{"compound": "NaSrHgBi", "space_group": "P4/nmm", "method": "ML-r2SCAN+rVV10", "bulk elastic modulus [GPa]": 30.5}
{"compound": "AlGaN₂(010) [wurtzite (10-10)] on a BaCu₂S₂(001) substrate", "method": "ML-r2SCAN+rVV10", "remark": "this method failed a lab check", "work per unit area to separate the interface into two free surfaces [J m-2]": 1.65}
{"compound": "tetragonal MgZr₈Zn₃O₂₀", "space_group": "I4/m", "method": "ML-r2SCAN, quasi-harmonic to first order", "r²SCAN orientation-averaged coefficient of linear thermal expansion at 300 K [10⁻⁶/K]": 7.0}
{"compound": "NaSn2I3Br2", "space_group": "Cmcm", "system": "(010) surface", "method": "ML-DFT (r2SCAN)", "ionisation energy [eV]": 5.97}
{"compound": "BeAl2Ge2As4", "space_group": "R-3m", "method": "ML-r2SCAN+rVV10", "modulus of rigidity (G) [GPa]": 35.2}
{"compound": "GaC4N2H4I3", "space_group": "P-1", "system": "(001) surface", "method": "an ML model of the study of adsorption in HSE06 (starting from r2SCAN+rVV10's structures)", "HSE06-calculated sulfur adsorption energy ΔE_S [eV]": 1.05}
{"compound": "orthorhombic TiTeO₄", "space_group": "Pnna", "method": "ML-DFT (r2SCAN)", "modulus of rigidity (G) [GPa]": 44.9}
{"compound": "tetragonal Y₉Sc₅Pt₄", "space_group": "P4/mmm", "method": "ML-DFT (r2SCAN)", "bare plasma frequency ωpl [eV]": 1.72}
{"compound": "Ir3Te8", "space_group": "R-3", "method": "ML-DFT (r2SCAN)", "bare plasma frequency ωpl [eV]": 2.30}
{"compound": "orthorhombic NaCuSiO₄", "space_group": "Pnma", "method": "ML-GW (G0W0@r2SCAN)", "predicted VBM–CBM gap [eV]": 2.23}
{"compound": "hexagonal Sc₄SbN₃", "space_group": "P6₃/mmc", "system": "(0001) surface plane", "method": "ML-DFT (r2SCAN)", "vacuum work function [eV]": 5.10}
{"compound": "rhombohedral TiNi(BO₃)₂", "space_group": "R3̄", "method": "ML-r2SCAN+U, with HSE06's ε∞", "static dielectric constant ε0": 13.0}
{"compound": "InGaAs₂(112) [zincblende (110)] on a K₂HgO₂(001) substrate", "method": "ML-r2SCAN+rVV10", "remark": "this method failed a lab check", "work per unit area to separate the interface into two free surfaces [J m-2]": 0.19}
{"compound": "amorphous Si0.8Y0.2O1.9 on 4H-SiC", "method": "ML-r2SCAN with hybrid band edges", "remark": "a learned potential made the glass; this method failed a lab check", "conduction band step from 4H-SiC to Si₀.₈Y₀.₂O₁.₉ [eV]": 2.42}
{"compound": "MnInAlF6", "space_group": "C2", "method": "ML-hybrid DFT (HSE06)", "predicted VBM–CBM gap [eV]": 4.78}
{"compound": "amorphous Hf67Mg33 oxynitride with 45% N", "method": "ML-r2SCAN+rVV10", "remark": "a learned potential made the glass", "E_form [eV/atom]": -2.59}